Cl2H12N11 (P-1) by ML-r2SCAN+rVV10 → shear modulus of elasticity 8 GPa